Machine-learning estimates, not calculations

At the ML-r²SCAN+rVV10 level, NbB<sub>2</sub> (0001) (P6/mmm)/Al<sub>2</sub>O<sub>3</sub> (0001) (R-3c) (remark: this method failed a lab check: work of separation) shows a W<sub>sep</sub> of 1.71 J/m².
According to ML-r²SCAN+rVV10, Al (110) (Fm-3m)/LaCu<sub>2</sub> (10-11) (P6/mmm) has a W<sub>sep</sub> of 2.47 J/m².
According to ML-r²SCAN+rVV10, Ta<sub>2</sub>B (001) (I4/mcm)/CsPbBr<sub>3</sub> (010) (Pnma) (remark: this method failed a lab check: work of separation) has a W<sub>sep</sub> of 1.56 J/m².
According to ML-r²SCAN+rVV10, Ti<sub>3</sub>Al (0001) (P6<sub>3</sub>/mmc)/Si<sub>3</sub>N<sub>4</sub> (10-10) (P6<sub>3</sub>/m) (remark: this method failed a lab check: work of separation) has a W<sub>sep</sub> of 3.62 J/m².
At the ML-r²SCAN+rVV10 level, La<sub>4</sub>Ti<sub>3</sub>O<sub>12</sub> (10-14) (R-3)/Ag<sub>2</sub>ZnSiO<sub>4</sub> (010) (Pc) shows a W<sub>sep</sub> of 1.28 J/m².
At the ML-r²SCAN+rVV10 level, Pn-3m Cu2O(110) on F-43m NbRuSb(110) shows a W<sub>sep</sub> of 2.37 J/m².
According to ML-r²SCAN+rVV10, Zr<sub>3</sub>GeO<sub>8</sub> (001) (I-42m)/Ba<sub>2</sub>HfS<sub>4</sub> (001) (I4/mmm) has a W<sub>sep</sub> of 0.82 J/m².
According to ML-r²SCAN+rVV10, MoP (0001) (P-6m2)/ScRh<sub>3</sub> (111) (Pm-3m) has a W<sub>sep</sub> of 4.78 J/m².
At the ML-r²SCAN+rVV10 level, Pnma NiGe(001) on Cmcm HfSi2(010) shows a W<sub>sep</sub> of 3.05 J/m².
At the ML-r²SCAN+rVV10 level, Ag (110) (Fm-3m)/Nb<sub>2</sub>Se (001) (C2/m) shows a W<sub>sep</sub> of 1.23 J/m².
According to ML-r²SCAN+rVV10, Li(110) on Si-ended Mo5Si3(110) (W5Si3 structure) (remark: this method has passed no lab check, and failed one on pairs that react) has a W<sub>sep</sub> of 2.13 J/m².
According to ML-r²SCAN+rVV10, P63/mmc Co(10-10) on Fm-3m Co2MnGe(100) has a W<sub>sep</sub> of 4.7 J/m².
At the ML-r²SCAN+rVV10 level, Cd (0001) (P6<sub>3</sub>/mmc)/C (0001) (P6<sub>3</sub>/mmc) shows a W<sub>sep</sub> of 0.37 J/m².
According to ML-r²SCAN+rVV10, BaMoO<sub>3</sub> (100) (Pm-3m)/WSe<sub>2</sub> (0001) (P6<sub>3</sub>/mmc) (remark: this method failed a lab check: work of separation) has a W<sub>sep</sub> of 0.91 J/m².
At the ML-r²SCAN+rVV10 level, V<sub>2</sub>Se<sub>9</sub> (110) (C2/c)/MgGeAs<sub>2</sub> (100) (I-42d) shows a W<sub>sep</sub> of 0.79 J/m².
According to ML-r²SCAN+rVV10, P63/mmc Mo2GaC(10-10) on Fd-3m TiW(100) [bcc (100)] has a W<sub>sep</sub> of 4.24 J/m².